{"formula": "BrLa5O10Te2", "sg": "No. 12", "xc": "ML-HSE", "predicted band gap [eV]": 3.5}